Estimated by a model fitted to DFT

Q: What does ML-predicted HSE give for W on Ga's site next to interstitial vanadium (V, which isn't a vacancy) in wurtzite GaN in P63mc?
A: The pairing energy ((W<sub>Ga</sub>–vanadium<sub>i</sub>)<sup>•••</sup> from W<sub>Ga</sub><sup>•</sup> + vanadium<sub>i</sub><sup>••</sup>, isolated defects minus complex) is -0.44 eV.